ML-r²SCAN gives AlNiAg3 intermetallic in Pnma, orthorhombic a reflectance (dip in reflectance) of 56 %.
ML-r²SCAN gives Pt2Pd2Au in Cmcm a reflectance (dip in reflectance) of 62 %.
ML-r²SCAN predicts that ordered Sc3Se0.5S1.5 in P21/m, monoclinic has a reflectance (dip in reflectance) of 32 %.
ML-r²SCAN gives Ho6In23 intermetallic in Fm-3m, cubic a reflectance (dip in reflectance) of 68 %.
ML-r²SCAN gives Pt2TaGe in P4/mmm a reflectance (dip in reflectance) of 48 %.
ML-r²SCAN gives V5Pt intermetallic in Cmmm, orthorhombic a reflectance (dip in reflectance) of 55 %.
ML-r²SCAN predicts that SrCoZn2 intermetallic in P21/m, monoclinic has a reflectance (dip in reflectance) of 50 %.
ML-r²SCAN gives ScCu2AlGa2 intermetallic in Pmm2, orthorhombic a reflectance (dip in reflectance) of 55 %.
ML-r²SCAN gives In4 Ni4 Ru4 Ta3 W1 in I4/m, tetragonal a reflectance (dip in reflectance) of 50 %.
ML-r²SCAN gives Ga3 La3 Li2 Sr1 Zn3 in Pmc21, orthorhombic a reflectance (dip in reflectance) of 57 %.
ML-r²SCAN gives V2MnPd6 intermetallic in C2/m, monoclinic a reflectance (dip in reflectance) of 58 %.
ML-r²SCAN gives Ti2TaNi2Al5 intermetallic in P4/mbm, tetragonal a reflectance (dip in reflectance) of 45 %.
ML-r²SCAN predicts that Ti6IrSnO in Pmn21 has a reflectance (dip in reflectance) of 48 %.
ML-r²SCAN predicts that Ca2PtGa2 intermetallic in C2/m, monoclinic has a reflectance (dip in reflectance) of 47 %.
ML-r²SCAN gives Ce2Ag9Al4 in P-3m1 a reflectance (dip in reflectance) of 46 %.
ML-r²SCAN predicts that Ti3Pd2Ag3 intermetallic in P-62m, hexagonal has a reflectance (dip in reflectance) of 44 %.
ML-r²SCAN gives As4 Ba1 Hf1 Sr1 Ta1 in Pm, monoclinic a reflectance (dip in reflectance) of 33 %.
ML-r²SCAN gives Ca3 P13 Rh6 Sn2 in I4/mmm, tetragonal a reflectance (dip in reflectance) of 39 %.
ML-r²SCAN gives Y2MgIr2 in C2/c a reflectance (dip in reflectance) of 46 %.
ML-r²SCAN+rVV10 predicts that Ba2RhGa intermetallic in R3m, rhombohedral has a reflectance (dip in reflectance) of 43 %.
ML-r²SCAN predicts that Pd2ZrIn intermetallic in P4mm, tetragonal has a reflectance (dip in reflectance) of 41 %.
ML-r²SCAN predicts that BaCu4Au intermetallic in F-43m, cubic has a reflectance (dip in reflectance) of 45 %.
ML-r²SCAN predicts that Ga2 Ge1 P1 Ta4 in P-6m2, hexagonal has a reflectance (dip in reflectance) of 46 %.
ML-r²SCAN predicts that calcium zirconium tantalum arsenide (Ca2ZrTaAs4) in P2/m, monoclinic has a reflectance (dip in reflectance) of 31 %.